AlF3(10-14) [R-3c] on top of HgCdTe2(100) [P-4m2] [zincblende (110)] was studied in ML-r²SCAN+rVV10 (remark: this method failed a lab check), where its interface separation energy equals 0.46 J/m^2.
Within ML-r²SCAN+rVV10, Ia-3d Y3Al5O12(110) on R-3m RbErO2(0001) (remark: this method failed a lab check) is found to have an interface separation energy of 0.96 J/m^2.
Within ML-r²SCAN+rVV10, Pbam PbZrO3(100) on F-43m ErAuSn(110) (remark: this method failed a lab check) is found to have an interface separation energy of 1.21 J/m^2.
Within ML-r²SCAN+rVV10, Pnma CaZrO3(001) on Fddd RuAl2(111) (remark: this method failed a lab check) is found to have an interface separation energy of 1.72 J/m^2.
GaSb(110) [F-43m] on top of Pb2O3(10-1) [P21/c] was studied in ML-r²SCAN+rVV10 (remark: this method failed a lab check), where its interface separation energy equals 1.59 J/m^2.
Within ML-r²SCAN+rVV10, Fm-3m Ir(110) on P-6m2 ZrTe(10-11) (remark: this method failed a lab check) is found to have an interface separation energy of 4.48 J/m^2.
CuInS2(101) [I-42d] on top of BeS(110) [F-43m] was studied in ML-r²SCAN+rVV10 (remark: this method failed a lab check), where its interface separation energy equals 0.44 J/m^2.
Within ML-r²SCAN+rVV10, BeSe(110) [F-43m] on top of Al2TiO5(010) [Cmcm] (remark: this method failed a lab check) is found to have an interface separation energy of 0.73 J/m^2.
Within ML-r²SCAN+rVV10, Bi2SiO5(110) [Cmc21] on top of AlSb(110) [F-43m] (remark: this method failed a lab check) is found to have an interface separation energy of 1.35 J/m^2.
CuAu(101) [P4/mmm] on top of ZnSiN2(100) [Pna21] was studied in ML-r²SCAN+rVV10 (remark: this method failed a lab check), where its interface separation energy equals 1.85 J/m^2.
Ni2Si(100) [Pnma] on top of NaInSe2(10-14) [R-3m] was studied in ML-r²SCAN+rVV10 (remark: this method failed a lab check), where its interface separation energy equals 1.56 J/m^2.
Within ML-r²SCAN+rVV10, PtSe2(0001) [P-3m1] on top of ScNiSb(110) [F-43m] (remark: this method failed a lab check) is found to have an interface separation energy of 1.07 J/m^2.
Within ML-r²SCAN+rVV10, MgAl2O4(100) [Fd-3m] on top of Mg2SiO4(101) [Pnma] (remark: this method failed a lab check) is found to have an interface separation energy of 2.71 J/m^2.
BaAu2P4(001) [Fddd] on top of SnS2(0001) [P-3m1] was studied in ML-r²SCAN+rVV10 (remark: this method failed a lab check), where its interface separation energy equals 0.37 J/m^2.
ScPt(111) [Pm-3m] on top of ZnSiN2(010) [Pna21] was studied in ML-r²SCAN+rVV10 (remark: this method failed a lab check), where its interface separation energy equals 2.51 J/m^2.
Within ML-r²SCAN+rVV10, TiO2(110) [P42/mnm] on top of Co2MnGe(111) [Fm-3m], lattice match 4 (remark: this method failed a lab check) is found to have an interface separation energy of 1.95 J/m^2.
Within ML-r²SCAN+rVV10, Ba3TiS5(001) [I4/mcm] on top of Cu2CdSnTe4(001) [I-42m] (remark: this method failed a lab check) is found to have an interface separation energy of 0.66 J/m^2.
Within ML-r²SCAN+rVV10, MnTe(0001) [P63/mmc] on top of TiSi(001) [Pnma] (remark: this method failed a lab check) is found to have an interface separation energy of 1.26 J/m^2.
KCl(100) [Fm-3m] on top of FeCo(110) [Pm-3m] was studied in ML-r²SCAN+rVV10 (remark: this method failed a lab check), where its interface separation energy equals 0.51 J/m^2.
MnSb(10-11) [P63/mmc] on top of BaSnO3(110) [Pm-3m] was studied in ML-r²SCAN+rVV10 (remark: this method failed a lab check), where its interface separation energy equals 1.75 J/m^2.
Within ML-r²SCAN+rVV10, MgCl2(0001) [P-3m1] on top of CuI(110) [F-43m] (remark: this method failed a lab check) is found to have an interface separation energy of 0.13 J/m^2.
Within ML-r²SCAN+rVV10, Zr3AlN(001) [Cmcm] on top of Li(110) [Im-3m] (remark: this method failed a lab check) is found to have an interface separation energy of 1.72 J/m^2.
Within ML-r²SCAN+rVV10, Nb3B4(001) [Immm] on top of C(100) [Fd-3m] (remark: this method failed a lab check) is found to have an interface separation energy of 5.13 J/m^2.
Within ML-r²SCAN+rVV10, TiSe(10-10) [P63/mmc] on top of PtCoO2(0001) [R-3m] (remark: this method failed a lab check) is found to have an interface separation energy of 4.25 J/m^2.